Properties predicted by machine learning for known or invented materials:

Crystal & Space group & System & Method & Formation enthalpy [eV] \\
\hline
BaMn2Ge3AsN6 & P3m1, trigonal & neutral nitrogen vacancy (V_N), μ_N at the N-rich limit & ML-r2SCAN & 1.1 \\
silver gallium aluminum telluride (Ag3Ga2AlTe6) & I-4, tetragonal & neutral silver vacancy (V_Ag), μ_Ag at the Ag-rich limit & ML-r2SCAN & 0.4 \\
ScAuO3 & Pbcm & neutral O vacancy, O-rich & ML-r2SCAN & 2.2 \\
Sc5As4Te & Immm, orthorhombic & neutral scandium vacancy (V_Sc), μ_Sc at the Sc-rich limit & ML-r2SCAN & 3.5 \\
zirconium silver nitride (Zr2AgN) & P63/mmc, hexagonal & neutral nitrogen vacancy (V_N), μ_N at the N-rich limit & ML-r2SCAN & 4.5 \\
lithium ruthenium nitride (Li14Ru12N13) & R3, rhombohedral & neutral nitrogen vacancy (V_N), μ_N at the N-rich limit & ML-r2SCAN & 0.9 \\
manganese thiogallate & Pm, monoclinic & neutral manganese vacancy (V_Mn), μ_Mn at the Mn-rich limit & ML-r2SCAN & 3.2 \\
Zr15N16 & Im-3m & neutral N vacancy, N-rich & ML-r2SCAN & 2.8 \\
intermetallic Ir2Fe3Mg3 & Cm, monoclinic & neutral iridium vacancy (V_Ir), μ_Ir at the Ir-rich limit & ML-r2SCAN & 1.8 \\
intermetallic CaPt3Al9 & R32, rhombohedral & neutral aluminum vacancy (V_Al), μ_Al at the Al-rich limit & ML-r2SCAN & 2.3 \\
palladium tin sulfide (Pd3Sn2S2) & I213, cubic & neutral sulfur vacancy (V_S), μ_S at the S-rich limit & ML-r2SCAN & 1.8 \\
Ag3Mn2Ir & P4/mmm & neutral Mn vacancy, Mn-rich & ML-r2SCAN & 1.4 \\
molybdenum silicide (Mo5Si) & Cmmm, orthorhombic & neutral molybdenum vacancy (V_Mo), μ_Mo at the Mo-rich limit & ML-r2SCAN & 1.8 \\
aeschynite-type calcium metaniobate & - & neutral calcium vacancy (V_Ca), μ_Ca at the Ca-rich limit & ML-r2SCAN & 11.1 \\
intermetallic Ta2V3Mn & P63/mmc, hexagonal & neutral vanadium vacancy (Vac_V), μ_V at the V-rich limit & ML-r2SCAN & 3.3 \\
Mg7Ti(BO3)6 & R-3 & neutral Ti vacancy, Ti-rich & ML-r2SCAN & 15.9 \\